Machine-learning estimates, not calculations

Task: estimate the surrogate r2SCAN meta-GGA result for molybdenum hopping between interstitial positions in In1 P1 (singly positive).
Answer: migration barrier 1 eV

Q: What does surrogate HSE06 hybrid DFT give for Zn on Al's site next to interstitial Mn in θ-Al2O3 in C2/m?
A: The association energy (positive = bound) for neutral defects is 4.32 eV.

Task: estimate the surrogate HSE06 hybrid DFT result for Sn on Hf's site next to interstitial N in monoclinic HfO2 in P21/c (remark: shallow levels aren't counted).
Answer: (2+/+) level relative to the valence band maximum 2.04 eV

Q: What does ML-estimated HSE06 hybrid DFT give for a pair made of hydrogen at an interstitial site and chromium at an interstitial site in Ge?
A: The association energy (positive = bound) for Fermi energy at the conduction band edge is 1.4 eV.